Neural-network predictions (not simulated directly):

ML-HSE run on barium lanthanum gold selenide BaLaAuSe3 (space group Cmcm, #63) finished: predicted band gap = 2.15 eV
ML-r²SCAN run on Hf7RuO16 (space group P1), neutral O vacancy, O-rich finished: defect formation energy = 4.14 eV